Read every value below as a machine-learned estimate of what the stated method would give, not as a calculation or measurement. Some random noise has been added.

With surrogate DFT-HSE06, the pairing energy (positive means attraction) for neutral defects for a Ta–Mg defect pair (Ta<sub>Al</sub>–Mg<sub>Al</sub>) in aluminum arsenide is about 2.6 eV.
Entry for an extra H atom on the monolayer and a single Au atom replacing Mo on neighbouring sites in monolayer MoS<sub>2</sub>: surrogate DFT-HSE06 neutral binding energy (referenced to the two isolated neutral defects, positive if pairing is favoured) = 2.2 eV.
The binding energy (positive if they attract) (between neutral defects) obtained with surrogate DFT-HSE06 for the Pt$_\text{i}$-Bi$_\text{P}$ complex in GaP is 0.3 eV.
The surrogate DFT-HSE06 data give the E_b for neutral pair from neutral constituents (positive = bound) for the titanium–fluorine complex (Ti_i–F_As) in GaAs as about 1.85 eV.
Surrogate DFT-HSE06 predicts the E_bind (positive = bound) for neutral pair from neutral constituents for the H-O pair (H_O–Oᵢ) in zircon (ZrSiO₄) to be 4.25 eV.
For the binding energy (positive if they attract) (between neutral defects) of a sodium–aluminum defect pair (Na_In–Al_i) in InP, surrogate DFT-HSE06 yields about 2.5 eV.
According to surrogate DFT-HSE06, the Eb (neutral pair from neutral constituents, energy cost of separating the pair) for the complex formed by a cobalt-on-hafnium substitution and the cobalt interstitial (Co_Hf–Co_i) in hafnon (hafnium silicate) equals about 7.1 eV.
Entry for an added W atom on top of the layer and Co substituting for Te in adjacent positions in the monolayer MoTe<sub>2</sub> lattice: surrogate DFT-HSE06 defect-pair binding energy (all species neutral, positive for attraction) = 0.0 eV.
Turning to the first-neighbour pair formed by Cl on the S sublattice and an adsorbed Al atom in monolayer WS<sub>2</sub>, the surrogate DFT-HSE06 binding energy (cost of moving the two defects far apart, all species neutral) amounts to 2.9 eV.
Our surrogate DFT-HSE06 estimate of the association energy (neutral defects, > 0 is attractive) for interstitial Pd next to interstitial Ta in beta-Si3N4 (P63/m) is about 1.8 eV.
At the surrogate DFT-HSE06 level, the binding energy Eb for neutral defects (positive means attraction) for a chromium–zinc defect pair (Cr_i–Zn_i) in wurtzite BeO is -0.09 eV.
Using surrogate DFT-HSE06, we find that the E_bind (energy released on pairing) for neutral defects for a Mn atom occupying a Ga lattice site neighboring a vanadium atom occupying a Ga lattice site in beta-Ga2O3 (#12) is 0.7 eV.
The surrogate DFT-HSE06 number for the pair binding energy (positive means attraction) for neutral pair from neutral constituents of a nearest-neighbor O_i–Pt_i pair in MgO (magnesium monoxide) (#225) is 3.6 eV.
Here the association energy for neutral pair from neutral constituents (positive means attraction) for a Sc monovacancy adjacent to a substitutional Sr impurity at the Sc site (V(Sc)–Sr(Sc)) in cubic Sc₂O₃ is given by surrogate DFT-HSE06 as -1.06 eV.
When a pair made of C at an interstitial site and a vacant O site (C_i–Va_O) in wurtzite BeO (No. 186) is treated with surrogate DFT-HSE06, the binding energy Eb (neutral defects, energy cost of separating the pair) is 6.08 eV.
Surrogate DFT-HSE06 puts the neutral complex binding energy for monolayer MoTe<sub>2</sub> containing Ga at a site normally held by Te and an adsorbed Cr atom as nearest neighbours at about 1.30 eV.
We consider a substitutional Pt impurity at the La site paired with Zr in an interstitial position in hexagonal La2O3, for which the surrogate DFT-HSE06 binding energy for neutral defects (isolated defects minus complex) is 4.76 eV.
The entry for the V_O-Na_i associate in antiferrodistortive strontium titanium oxide records the surrogate DFT-HSE06 binding energy (positive if they attract) (between neutral defects) as 1.11 eV.
